Properties predicted by machine learning for real and hypothetical materials

At the ML-r2SCAN+rVV10 with HSE06 band edges level, a film of InTe(111) on cubic ZnF₂(111) (remark: this method failed a lab check) shows a ΦBp of 5.7 eV.